However they are worded, all statements below give machine-learned estimates of the named method's results, not calculations or measurements. Some random noise has been added.

The ML-HSE06 data give the defect-defect binding energy for the Cr interstitial next to the Be-on-Si substitution in Si (Fd-3m) (remark: all defects neutral) as 2.3 eV.
Applied to a single B interstitial attached to a monovacancy with three In substituted in its first shell in silicon (remark: all defects neutral), ML-HSE06 gives the binding energy of the added interstitial as 3.3 eV.
ML-r2SCAN puts the segregation energy per atom (most stable interface position minus a position inside the semiconductor) for an interface between ZrSi2 and Ge(111) containing interstitial Zr (remark: an idealized interface) at -2.4 eV.
The value we adopt for the ML-r2SCAN bulk-to-interface segregation energy of the Ta_i defect at the interface of Si(110) with an overlayer of Mo2C (remark: an idealized interface) is -2.6 eV.
The film-substrate work of separation (including relaxation, with the impurity remaining on the surface where it is more stable) obtained with ML-r2SCAN+rVV10 for an overlayer of V(110) on fluorite-type NiSi2(110) with 2.4e14 Ti atoms per square centimetre at the buried interface (remark: this method has passed no lab check, and failed one on pairs that react) is about 3.8 J/m².
Applied to the nearest-neighbour configuration of one Au atom in an interstitial position and one Re atom in place of a host Ge atom in SiGe (F-43m), ML-HSE06 gives the neutral binding energy (referenced to the two isolated neutral defects, positive if pairing is favoured) as about 1.2 eV.
